Estimated by a model fitted to DFT

When a single Ni interstitial with a single Be interstitial as its nearest neighbour in wurtzite GaN is calculated with ML-estimated HSE06 (remark: shallow levels aren't counted), the +3/+2 level relative to the VBM is 0.7 eV.
When the first-neighbour pair formed by interstitial K and the Sn-on-Hf substitution in monoclinic HfO2 is calculated with estimated HSE06, the fixed-charge binding energy for Sn_Hf(0) + K_i(+1) → Sn_Hf–K_i(+1) is 0.22 eV.
When Zn at a Ga site beside O at a Sb site in zinc-blende GaSb is calculated with ML-HSE06 (remark: shallow levels aren't counted), the 0/-2 level relative to the VBM is 0.7 eV.
When a pair made of interstitial Fe and interstitial vanadium in rutile titania is calculated with estimated HSE06 hybrid DFT (remark: shallow levels aren't counted), the transition level above valence band (+2/+1) is 2.89 eV.